Estimated by a model fitted to DFT

Crystal  Theory  Remark  Result
FePd(001) (P4/mmm)/Nb₃B₄(001) (Immm) junction  ML-estimated r2SCAN+rVV10  -  work of separation per unit area 5.14 J/m²
Pt(001) on NiSi(111) (MnP structure)  ML-estimated r2SCAN+rVV10  this method has passed no lab check, and failed one on pairs that react  interface separation energy 4.38 J/m²
BaSrTi₂O₆(110) (I4mm) [perovskite (100)]/Ba₂ZnO₃(001) (C2/c) junction  ML-estimated r2SCAN+rVV10  -  work of separation per unit area 1.88 J/m²
F-43m BN(100) on I41/a CaZnF4(001)  ML-estimated r2SCAN+rVV10  -  work of separation per unit area 2.6 J/m²
Sr₃GeO(010) (Pnma)/SiO₂(001) (P4₁2₁2) junction  ML-estimated r2SCAN+rVV10  -  work of separation per unit area 3.17 J/m²
PrN(100) (Fm-3m)/Cu₂ZnSnSe₄(001) (I-4) junction  ML-estimated r2SCAN+rVV10  -  work of separation per unit area 1.31 J/m²
LaTe(100) (Fm-3m)/Cu(111) (Fm-3m) junction  ML-estimated r2SCAN+rVV10  -  work of separation per unit area 1.62 J/m²
ZrO₂(11-1) (P2₁/c)/RuAl₂(111) (Fddd) junction  ML-estimated r2SCAN+rVV10  -  work of separation per unit area 1.82 J/m²
Ag₃Sn(100) (Pmmn)/Ir(111) (Fm-3m) junction  ML-estimated r2SCAN+rVV10  -  work of separation per unit area 3.06 J/m²
Ca(111) on HfN(110) (rock salt structure)  ML-estimated r2SCAN+rVV10  this method has passed no lab check, and failed one on pairs that react  interface separation energy 2.66 J/m²
CuGaS₂(110) (I-42d)/InGaAs₂(100) (P-4m2) [zincblende (110)] junction  ML-estimated r2SCAN+rVV10  -  work of separation per unit area 0.46 J/m²
P6/mmm BaAg5(10-10) on Pnma PdSi(011)  ML-estimated r2SCAN+rVV10  -  work of separation per unit area 2.09 J/m²
C(100) (Fd-3m)/Sr₂ZnN₂(001) (I4/mmm) junction  ML-estimated r2SCAN+rVV10  -  work of separation per unit area 1.36 J/m²
Pbam Ru5Si3(110) on Pm-3m CoGa(110)  ML-estimated r2SCAN+rVV10  -  work of separation per unit area 4.02 J/m²
InGaSb₂(001) (P-4m2) [zincblende (100)]/ZnSnSb₂(100) (I-42d) junction  ML-estimated r2SCAN+rVV10  -  work of separation per unit area 0.83 J/m²
Al(110) (Fm-3m)/Hf₃Si₂(100) (P4/mbm) junction  ML-estimated r2SCAN+rVV10  -  work of separation per unit area 3.27 J/m²
P-6m2 MoP(0001) on P4/mmm MnPt(101)  ML-estimated r2SCAN+rVV10  -  work of separation per unit area 4.29 J/m²
NbRu(101) (P4/mmm)/AgInO₂(11-20) (R-3m) junction  ML-estimated r2SCAN+rVV10  this method failed a lab check: work of separation  work of separation per unit area 2.95 J/m²
K(110)/thortveitite-structured Y₂Si₂O₇(110) stack  ML-estimated r2SCAN+rVV10  this method failed a lab check: a work of adhesion's change between two substrates  interface separation energy 0.53 J/m²
Re(0001) (P6₃/mmc)/BeSe(111)A (F-43m) junction  ML-estimated r2SCAN+rVV10  this method failed a lab check: work of separation  work of separation per unit area 1.96 J/m²
K₂Te(111) (Fm-3m)/GaPO₄(0001) (P3₁21) junction  ML-estimated r2SCAN+rVV10  -  work of separation per unit area 1.25 J/m²
RbDyO₂(10-14) (R-3m)/MgBr₂(0001) (P-3m1) junction  ML-estimated r2SCAN+rVV10  -  work of separation per unit area 0.31 J/m²
Ti₂O₃(01-12) (R-3c)/BaSrTi₂O₆(100) (I4mm) [perovskite (110)] junction  ML-estimated r2SCAN+rVV10  this method failed a lab check: work of separation  work of separation per unit area 1.51 J/m²
P4/mmm MnGa(001) on I4/mmm Sr3Ti2O7(001)  ML-estimated r2SCAN+rVV10  this method failed a lab check: work of separation  work of separation per unit area 1.41 J/m²